Estimates from a network trained on simulations for possibly hypothetical materials (not calculations):

We ran ML-r2SCAN on the (001) face of PuMoC2 in Pnma, No. 62 and found that its work function is 4.09 eV.
We ran ML-r²SCAN+rVV10 on glassy Si0.49Te0.34Ba0.17O1.83 (remark: a learned potential made the glass) and found that its density is 4.11 g/cm³.
We ran ML-r²SCAN with HSE06 band edges on a calcium antisite on the barium site in Ba3CaSb2O9 in P63/mmc, No. 194 (under the most favorable growth conditions for the defect) (remark: further charges may be stable) and found that its formation energy with Fermi level in mid gap is 1.14 eV.
When the interface of In0.0625Ga0.9375As0.875P0.125 with Al0.9375Ga0.0625As grown on GaAs0.875P0.125(001) is calculated with ML-HSE06 + spin-orbit coupling (remark: this method failed a lab check), the electron barrier from the first layer into the second is 0.07 eV.
When Ti2V10AuSn3 in P1, No. 1 is calculated with ML-r2SCAN, the energy of formation is -0.13 eV/atom.
We ran ML-r2SCAN on the crystalline Cr3Be–a-Al2O3 interface, with 2 interfacial O atoms per nm² (remark: a learned potential made the glass) and found that its unrelaxed work of separation is 2.44 J/m².
We ran ML-r2SCAN on Sc3Zn10Ga2 in Pm and found that its phonon-limited resistivity at 300 K is 29.1 μΩ cm.
When the (100) face of Hf4Co4Ge7 in I4/mmm, No. 139 is calculated with ML-RPBE, the adsorption energy of H by RPBE is -0.85 eV.
When Ba6GeRu2O12Cl2 in P-3m1, No. 164 is calculated with ML-HSE06, the electronic permittivity is 3.65.
When MgCo4Ge6 in I-42m, No. 121 is calculated with ML-r2SCAN, the bulk modulus is 141 GPa.
When HfZr4C4 in C2/c, No. 15 is calculated with ML-r²SCAN, quasi-harmonic to first order, the mean linear thermal expansion at 300 K by r2SCAN is 5.3 10⁻⁶/K.
We ran ML-r²SCAN+rVV10 on P4/mcc NbTe4(100) on Fm-3m SrO(100) (remark: this method failed a lab check) and found that its work of separation is 0.37 J/m².
We ran ML-r2SCAN on BaTa5Ni3 in P4/nmm, No. 129 and found that its bulk modulus is 83 GPa.
We ran ML-r2SCAN on selenospinel CuRh2Se4 and found that its energy of formation is -0.48 eV/atom.
We ran ML-HSE06 on the (311) surface of Ba2BiNbO6 in Fm-3m (from the bulk band edges) and found that its ionization energy is 4.28 eV.
When Te2O3(NO3)2 in C2/m is calculated with ML-r²SCAN+rVV10, the energy of formation is -0.70 eV/atom.